Surrogate-model predictions

theta-Al2O3 in C2/m, first-neighbour pair formed by C at an interstitial site and Ga occupying one O site by ML-predicted HSE06 (remark: shallow levels aren't counted) => +6/+5 thermodynamic level below the CBM 6.07 eV
wurtzite GaN in P63mc, Fe at an interstitial site paired with an extra K atom between lattice sites at nearest-neighbour distance by ML-HSE06 => binding energy in the neutral charge state 0.24 eV
h-BN in P63/mmc, complex of I replacing a N atom and a H atom at an interstitial site by ML-predicted HSE06 (remark: shallow levels aren't counted) => thermodynamic charge transition level (+3/+1) from the valence band 0.58 eV
InGaZnO4 in P2/m, Mg_Zn substitution next to a lithium atom at an interstitial site, an ordered alloy by ML-estimated HSE06 => binding energy at E_F = mid-gap -0.03 eV
α-quartz SiO2, first-neighbour pair formed by a single K interstitial and an extra H atom between lattice sites by ML-predicted HSE06 => complex binding energy for total charge +2 -0.99 eV
wurtzite AlN in P63mc, complex of a Mn_Al substitution and an O_i interstitial by estimated HSE06 => binding energy (positive if they attract) (Mn_Al(-1) + O_i(0) → Mn_Al–O_i(-1)) 0.54 eV
m-ZrO2, nearest-neighbor pair of a Mn_i interstitial and carbon in place of one zirconium atom by ML-predicted HSE06 => binding energy of the complex formed via C_Zr(0) + Mn_i(+2) → C_Zr–Mn_i(+2) 1.95 eV
rutile (TiO2), P_O substitutional defect in the first coordination shell of one Te atom in place of a host O atom by estimated HSE06 => binding energy for P_O(+5) + Te_O(0) → P_O–Te_O(+5) 0.56 eV
monoclinic HfO2, W_i carrying total charge +4 by estimated HSE06 => long-range migration barrier 2.69 eV
zinc-blende ZnSe, Mo-on-Zn substitution and a single Mg atom replacing Zn on neighbouring sites by surrogate HSE06 => binding energy for E_F pinned at the conduction band's bottom 0.05 eV
diamond-cubic Ge, nearest-neighbour pair of Ge at an interstitial site and the Cl_i defect by ML-HSE06 => binding energy of the neutral pair 1.01 eV
β-Ga2O3 in C2/m, complex of a Br atom occupying an O site and Ti at a Ga site by ML-estimated HSE06 => E_B (neutral) -0.04 eV